Machine-learning estimates, not calculations

Calculations on LaSF(001) (P4/nmm) with a LaP(100) (Fm-3m) overlayer with estimated r2SCAN+rVV10 yield a work of separation per unit area of 0.5 J m⁻².